TiAg₂P₂ (space group P3̄m1) by ML-DFT-r2SCAN → interband ε2 at 0.75 eV 25.8